| formula | symmetry | method | result |
|---|---|---|---|
| YAg | Pnma | ML-r²SCAN | N(EF) 0.68 per eV per atom |
| K3Bi2(PO4)3 | C2/c | ML-HSE06 | estimated direct band gap with SOC 4.63 eV |